Estimated by a model fitted to DFT

a monoclinic ZnV₂O₆(001)/tetragonal MgTa₂O₆(100) junction was studied in estimated r²SCAN+rVV10, where its work per unit area to separate the interface into two free surfaces equals 1.54 J/m2.

Within estimated r²SCAN+rVV10, Pm-3m VIr3(110) on I4/mmm Sr3Ti2O7(001) (remark: this method failed a lab check: work of separation) is found to have a work per unit area to separate the interface into two free surfaces of 1.43 J/m2.